the BiAlO3/AgTaO3 heterojunction, strained to LaAl0.75Ga0.25O3 (001) was studied in an ML model of a dielectric-dependent hybrid + spin-orbit coupling (remark: this method failed a lab check), where its conduction band offset (AgTaO3 relative to BiAlO3) equals 0.25 eV. Within an ML model of a dielectric-dependent hybrid + spin-orbit coupling, the K0.5Na0.5TaO3/PbTi0.25Ge0.75O3 heterojunction, strained to CaHf0.75Ge0.25O3 (001) (remark: this method failed a lab check) is found to have a conduction band offset (PbTi0.25Ge0.75O3 relative to K0.5Na0.5TaO3) of -0.19 eV. the LaAl0.75Y0.25O3/KTa0.25Sb0.75O3 heterojunction, strained to SrTiO3 (001) was studied in an ML model of a dielectric-dependent hybrid + spin-orbit coupling (remark: this method failed a lab check), where its conduction band offset (KTa0.25Sb0.75O3 relative to LaAl0.75Y0.25O3) equals -3.42 eV. Within an ML model of a dielectric-dependent hybrid + spin-orbit coupling, the La0.5Y0.5InO3/LaInO3 heterojunction, strained to SrHf0.5Ti0.5O3 (001) (remark: this method failed a lab check) is found to have a conduction band offset (LaInO3 relative to La0.5Y0.5InO3) of 0.11 eV. the CaSnO3/LaGa0.25Sc0.75O3 heterojunction, strained to SrTiO3 (001) was studied in an ML model of a dielectric-dependent hybrid + spin-orbit coupling (remark: this method failed a lab check), where its conduction band offset (LaGa0.25Sc0.75O3 relative to CaSnO3) equals 2.14 eV. BiScO3/Ba0.5Ca0.5Sn0.25Ge0.75O3 on NaTa0.25Sb0.75O3(001) was studied in an ML model of a dielectric-dependent hybrid + spin-orbit coupling (remark: this method failed a lab check), where its conduction band offset (Ba0.5Ca0.5Sn0.25Ge0.75O3 relative to BiScO3) equals -1.94 eV. Within an ML model of a dielectric-dependent hybrid + spin-orbit coupling, KTaO3/Sr0.5Pb0.5ZrO3 on NdGaO3(001) (remark: this method failed a lab check) is found to have a conduction band offset (Sr0.5Pb0.5ZrO3 relative to KTaO3) of 1.42 eV. the PbZr0.75Ti0.25O3/BaHf0.75Ti0.25O3 heterojunction, strained to LaInO3 (001) was studied in an ML model of a dielectric-dependent hybrid + spin-orbit coupling (remark: this method failed a lab check), where its conduction band offset (BaHf0.75Ti0.25O3 relative to PbZr0.75Ti0.25O3) equals 0.17 eV. the SrZrO3/KTaO3 heterojunction, strained to PrScO3 (001) was studied in an ML model of a dielectric-dependent hybrid + spin-orbit coupling (remark: this method failed a lab check), where its conduction band offset (KTaO3 relative to SrZrO3) equals -1.85 eV. the Sr0.5Pb0.5SnO3/CaSnO3 heterojunction, strained to Sr0.5Pb0.5SnO3 (001) was studied in an ML model of a dielectric-dependent hybrid + spin-orbit coupling (remark: this method failed a lab check), where its conduction band offset (CaSnO3 relative to Sr0.5Pb0.5SnO3) equals 0.13 eV. the CaSnO3/YIn0.75Lu0.25O3 heterojunction, strained to KTaO3 (001) was studied in an ML model of a dielectric-dependent hybrid + spin-orbit coupling (remark: this method failed a lab check), where its conduction band offset (YIn0.75Lu0.25O3 relative to CaSnO3) equals 1.49 eV. Within an ML model of a dielectric-dependent hybrid + spin-orbit coupling, KNbO3/SrHf0.25Sn0.75O3 on La0.5Bi0.5Al0.25Sc0.75O3(001) (remark: this method failed a lab check) is found to have a conduction band offset (SrHf0.25Sn0.75O3 relative to KNbO3) of 2.02 eV. the β-Al0.25In0.5Ga1.25O3/β-Al0.75In0.5Ga0.75O3 heterojunction, strained to β-Ga2O3 (010) was studied in an ML model of a dielectric-dependent hybrid + spin-orbit coupling (remark: this method failed a lab check), where its conduction band offset (β-Al0.75In0.5Ga0.75O3 relative to β-Al0.25In0.5Ga1.25O3) equals 0.27 eV. the La0.5Bi0.5ScO3/BaSnO3 heterojunction, strained to Ca0.5Pb0.5HfO3 (001) was studied in an ML model of a dielectric-dependent hybrid + spin-orbit coupling (remark: this method failed a lab check), where its conduction band offset (BaSnO3 relative to La0.5Bi0.5ScO3) equals -1.91 eV. β-Al1.25Ga0.75O3/β-Al1.25In0.25Ga0.5O3 on β-Al0.25In0.25Ga1.5O3(−201) was studied in an ML model of a dielectric-dependent hybrid + spin-orbit coupling (remark: this method failed a lab check), where its conduction band offset (β-Al1.25In0.25Ga0.5O3 relative to β-Al1.25Ga0.75O3) equals -0.21 eV. K0.5Ag0.5TaO3/Ba0.5Sr0.5TiO3 on SrTiO3(001) was studied in an ML model of a dielectric-dependent hybrid + spin-orbit coupling (remark: this method failed a lab check), where its conduction band offset (Ba0.5Sr0.5TiO3 relative to K0.5Ag0.5TaO3) equals -0.18 eV. Within an ML model of a dielectric-dependent hybrid + spin-orbit coupling, the PbZr0.25Ti0.75O3/K0.5Na0.5NbO3 heterojunction, strained to K0.5Na0.5Ta0.5Nb0.5O3 (001) (remark: this method failed a lab check) is found to have a conduction band offset (K0.5Na0.5NbO3 relative to PbZr0.25Ti0.75O3) of -0.36 eV. Within an ML model of a dielectric-dependent hybrid + spin-orbit coupling, the β-Lu2O3/β-AlGaO3 heterojunction, strained to β-In2O3 (−201) (remark: this method failed a lab check) is found to have a conduction band offset (β-AlGaO3 relative to β-Lu2O3) of -1.31 eV. the AgTaO3/Sr0.5Ca0.5Hf0.75Sn0.25O3 heterojunction, strained to PbSnO3 (001) was studied in an ML model of a dielectric-dependent hybrid + spin-orbit coupling (remark: this method failed a lab check), where its conduction band offset (Sr0.5Ca0.5Hf0.75Sn0.25O3 relative to AgTaO3) equals 2.30 eV. Within an ML model of a dielectric-dependent hybrid + spin-orbit coupling, the La0.5Bi0.5Al0.75In0.25O3/K0.5Ag0.5SbO3 heterojunction, strained to LaScO3 (001) (remark: this method failed a lab check) is found to have a conduction band offset (K0.5Ag0.5SbO3 relative to La0.5Bi0.5Al0.75In0.25O3) of -2.86 eV. the KTa0.5Nb0.5O3/PbZr0.75Hf0.25O3 heterojunction, strained to LaGa0.25Sc0.75O3 (001) was studied in an ML model of a dielectric-dependent hybrid + spin-orbit coupling (remark: this method failed a lab check), where its conduction band offset (PbZr0.75Hf0.25O3 relative to KTa0.5Nb0.5O3) equals 0.75 eV. BaSnO3/AgTaO3 on Ba0.5Sr0.5TiO3(001) was studied in an ML model of a dielectric-dependent hybrid + spin-orbit coupling (remark: this method failed a lab check), where its conduction band offset (AgTaO3 relative to BaSnO3) equals 0.70 eV. Within an ML model of a dielectric-dependent hybrid + spin-orbit coupling, the PbHf0.25Ge0.75O3/K0.5Na0.5TaO3 heterojunction, strained to LaAl0.75Ga0.25O3 (001) (remark: this method failed a lab check) is found to have a conduction band offset (K0.5Na0.5TaO3 relative to PbHf0.25Ge0.75O3) of -0.14 eV. LaScO3/LaIn0.5Lu0.5O3 on BaHf0.25Ge0.75O3(001) was studied in an ML model of a dielectric-dependent hybrid + spin-orbit coupling (remark: this method failed a lab check), where its conduction band offset (LaIn0.5Lu0.5O3 relative to LaScO3) equals 0.13 eV.